# Learned estimates of DFT results for known or invented materials (not first-principles results)

With an ML model of the study of a defect (r²SCAN, against HSE06's band edges, with one trapped carrier's self-interaction removed), we obtain for the hydrogen interstitial in In₆WO₁₂ [R3̄, No. 148] (remark: further charges may be stable) an energy of formation of the defect with the Fermi energy at the gap centre, in the growth limit that favours it of -0.38 eV.
With ML-G0W0 with spin-orbit coupling, we obtain for Na6ZnSn2 [R-3c] an estimated band-gap energy of 0.51 eV.
Calculations on C2H6AlI3Te [Pbcm] with ML-r²SCAN+rVV10 yield an electron band mass of 1.01 m_e.
Calculations on Ge₂₂Nb₂O₄₉ [Pmm2, No. 25] with ML-r²SCANh yield an estimated band-gap energy of 3.39 eV.
Calculations on Na₂BeO₂ [P2₁/c, No. 14] with ML-DFT (r2SCAN) yield a hole effective mass of 9.8 m_e.
Calculations on SrNbO₃ (010) [Pnma]/Bi₂S₃ (100) [Pnma] with ML-r²SCAN+rVV10 with HSE06 band edges (remark: this method failed a lab check) yield an n-type barrier height of -0.43 eV.
Calculations on La₆CdTcSi₈O₂₈ [P1, No. 1] with ML-DFT (r2SCAN) yield a modulus of rigidity (G) of 40.3 GPa.
With ML-DFT (r2SCAN), we obtain for the BaLi₂MnGa₄Te₉(230) surface [Pmn2₁, No. 31] an ionisation energy of 5.23 eV.
Calculations on Ni (111) on BaO-terminated BaSnO₃ (001) with ML-r²SCAN+rVV10 with HSE06 band edges yield an n-type barrier height of -0.19 eV.
Calculations on the Hf₂Sc₂TiSbTe₂(112) surface [I4/mmm, No. 139] with ML-r²SCAN+rVV10 yield a surface energy per unit area of 1.17 J m⁻².
With ML-r²SCAN+rVV10, we obtain for glassy Ti₃₉Sb₄₈Se₁₃ (remark: a learned potential made the glass) a mass density (ρ) of 5.74 g/cm3.
Calculations on migration of the calcium vacancy in CaHf₂O₅ [P1̄, No. 2] (ion charge: 2, path: the easiest) with ML-r²SCAN on a learned potential's paths yield a migration barrier of 2.60 eV.